## U3Pt5Si (space group Ima2), (010) surface
ML-r2SCAN results
vacuum work function: 3.81 eV